Learned estimates of DFT results for real and hypothetical materials.

Within ML-HSE06 with spin–orbit coupling, an In0.125Ga0.875As0.1875Sb0.8125/Al0.5Ga0.5As0.25Sb0.75 heterostructure on InP(001) (remark: this method failed a lab check) is found to have a valence-band edge of In0.125Ga0.875As0.1875Sb0.8125 above that of Al0.5Ga0.5As0.25Sb0.75 of 0.33 eV.

InAs0.6875P0.3125/AlAs0.125Sb0.875 on InP0.8125Sb0.1875(001) was studied in ML-HSE06 with spin–orbit coupling (remark: this method failed a lab check), where its valence-band edge of InAs0.6875P0.3125 above that of AlAs0.125Sb0.875 equals -0.33 eV.

Within ML-HSE06 with spin–orbit coupling, a GaSb0.5As0.5/Ga0.8125Al0.1875As heterostructure on InP(001) (remark: this method failed a lab check) is found to have a valence-band edge of GaAs0.5Sb0.5 above that of Al0.1875Ga0.8125As of 0.32 eV.

a Ga0.625In0.375As/Ge heterostructure on InP(110) was studied in ML-HSE06 with spin–orbit coupling (remark: this method failed a lab check), where its valence-band edge of In0.375Ga0.625As above that of Ge equals -0.59 eV.

Within ML-HSE06 with spin–orbit coupling, a Zn0.6875Mg0.3125S0.625Te0.375/GaAs heterostructure on In0.375Ga0.625As(001) (remark: this method failed a lab check) is found to have a valence-band edge of Zn0.6875Mg0.3125S0.625Te0.375 above that of GaAs of -0.73 eV.

Within ML-HSE06 with spin–orbit coupling, an Al0.25Ga0.75As0.5625Sb0.4375/Ga0.8125In0.1875As heterostructure on AlP(001) (remark: this method failed a lab check) is found to have a valence-band edge of Al0.25Ga0.75As0.5625Sb0.4375 above that of In0.1875Ga0.8125As of 0.44 eV.

a Ga0.6875In0.3125N/In0.0625Al0.5625Ga0.375N heterostructure on Al0.375Ga0.625N(10−10) was studied in ML-HSE06 with spin–orbit coupling (remark: this method failed a lab check), where its valence-band edge of In0.3125Ga0.6875N above that of In0.0625Al0.5625Ga0.375N equals 0.70 eV.

an In0.0625Ga0.9375As0.5625Sb0.4375/In0.875Ga0.125As0.75P0.25 heterostructure on InP(001) was studied in ML-HSE06 with spin–orbit coupling (remark: this method failed a lab check), where its valence-band edge of In0.0625Ga0.9375As0.5625Sb0.4375 above that of In0.875Ga0.125As0.75P0.25 equals 0.38 eV.